Machine-learning estimates for known or invented materials (not first-principles results)

single-layer PdSe<sub>2</sub> contacted by Pt(111) | ML-r²SCAN+rVV10 | unrelaxed separation energy per unit area 1.8 J/m2
largely disordered Al3Cu on amorphous ZrO2 with 4.5 O/nm² between them | ML-r2SCAN meta-GGA (remark: a learned potential made the glass) | unrelaxed interfacial separation energy per unit area 3.3 J/m2